Surrogate-model predictions

Within surrogate r2SCAN+rVV10, a pyrite-type PdSb2(110)/cubic GaP(110) stack (remark: this method failed a lab check: work of separation) is found to have a work of separation of 1.24 J/m².
a cubic LaMg(110)/hexagonal Ti(10-11) stack was studied in surrogate r2SCAN+rVV10, where its work of separation equals 2.48 J/m².
Within surrogate r2SCAN+rVV10, Fm-3m Ir2P(110) on Pm-3m SrHg(110) is found to have a work of separation of 2.83 J/m².
a cubic TiRu(111)/tetragonal WSi2(001) stack was studied in surrogate r2SCAN+rVV10, where its work of separation equals 5.05 J/m².
Within surrogate r2SCAN+rVV10, a hexagonal LiO(0001)/tetragonal CuGaSe2(101) stack is found to have a work of separation of 0.6 J/m².
P63/mcm Nb5N6(0001) on P-62m TaN(10-10) was studied in surrogate r2SCAN+rVV10, where its work of separation equals 3.19 J/m².
C2/m TiO(001) on Pm-3m ScPt(111) was studied in surrogate r2SCAN+rVV10, where its work of separation equals 2.18 J/m².
Within surrogate r2SCAN+rVV10, Cmcm SnSe(010) on Fm-3m NaBr(110) is found to have a work of separation of 0.3 J/m².
Pnma Nb2C(100) on Pnma BiCuS2(001) was studied in surrogate r2SCAN+rVV10 (remark: this method failed a lab check: work of separation), where its work of separation equals 2.77 J/m².
Im-3m Fe(100) on R-3c Al2O3(0001) was studied in surrogate r2SCAN+rVV10 (remark: this method failed a lab check: work of separation), where its work of separation equals 1.25 J/m².
a CsCl-type PrHg(111)/cubic MgSe2(100) stack was studied in surrogate r2SCAN+rVV10 (remark: this method failed a lab check: work of separation), where its work of separation equals 2.77 J/m².
Within surrogate r2SCAN+rVV10, Nb(110) on B-ended Mo2B(001) (CuAl2 structure) (remark: this method has passed no lab check, and failed one on pairs that react) is found to have a work of separation of 5.15 J/m².
Within surrogate r2SCAN+rVV10, F-43m ZnTe(110) on Fm-3m KBr(100) is found to have a work of separation of 0.16 J/m².
Pmmn TaNi3(010) on P63/mmc AuSn(10-11) was studied in surrogate r2SCAN+rVV10, where its work of separation equals 3.61 J/m².
a B2 ErMg(110)/fluorite-type PtIn2(110) stack was studied in surrogate r2SCAN+rVV10, where its work of separation equals 2.59 J/m².
Within surrogate r2SCAN+rVV10, Fd-3m Ge(110) on I4/mmm SnF4(001) is found to have a work of separation of 0.47 J/m².
Within surrogate r2SCAN+rVV10, a hexagonal WN(0001)/hexagonal TaB2(10-11) stack is found to have a work of separation of 4.88 J/m².
P6/mmm LaZn5(11-21) on P21/c MoO2(010) was studied in surrogate r2SCAN+rVV10, where its work of separation equals 1.7 J/m².
a NaTl-type LiGa(111)/monoclinic Ga4GeO8(20-1) stack was studied in surrogate r2SCAN+rVV10 (remark: this method failed a lab check: work of separation), where its work of separation equals 0.9 J/m².
P63/mcm Zr5Ge3(10-10) on P21/m ZrTe3(10-1) was studied in surrogate r2SCAN+rVV10, where its work of separation equals 2.54 J/m².
a cubic Fe(110)/orthorhombic PdSi(101) stack was studied in surrogate r2SCAN+rVV10, where its work of separation equals 3.69 J/m².
a cubic TiRu(111)/hexagonal NbN(10-11) stack was studied in surrogate r2SCAN+rVV10, where its work of separation equals 4.39 J/m².
Within surrogate r2SCAN+rVV10, P213 RhSi(110) on P63/mcm Hf5Ge3(10-10) is found to have a work of separation of 3.83 J/m².
Within surrogate r2SCAN+rVV10, a rhombohedral Ge4As2Te7(0001)/β-Mg2Si(111) stack is found to have a work of separation of 0.47 J/m².
P63/mmc Pt2Si3(0001) on I41/a SrWO4(112) was studied in surrogate r2SCAN+rVV10 (remark: this method failed a lab check: work of separation), where its work of separation equals 0.85 J/m².
Within surrogate r2SCAN+rVV10, a hexagonal Nb2AlC(0001)/orthorhombic Y4C5(100) stack is found to have a work of separation of 2.31 J/m².
Within surrogate r2SCAN+rVV10, a cubic PtP2(100)/orthorhombic BaZnF4(010) stack is found to have a work of separation of 0.44 J/m².
Within surrogate r2SCAN+rVV10, the Re(0001)/RhSi(001) interface (remark: this method has passed no lab check, and failed one on pairs that react) is found to have a work of separation of 4.02 J/m².
Within surrogate r2SCAN+rVV10, I4/mmm NbGa3(001) on P4/nmm BiOI(001) (remark: this method failed a lab check: work of separation) is found to have a work of separation of 0.44 J/m².
Cmcm ZrSi2(021) on P63/mmc Tc(0001) was studied in surrogate r2SCAN+rVV10, where its work of separation equals 4.12 J/m².
a monoclinic HfTe3(001)/tetragonal Ta2Ni(101) stack was studied in surrogate r2SCAN+rVV10, where its work of separation equals 2.68 J/m².
Within surrogate r2SCAN+rVV10, a tetragonal CuAl2(110)/wurtzite-derived Zn2PN3(100) stack (remark: this method failed a lab check: work of separation) is found to have a work of separation of 1.6 J/m².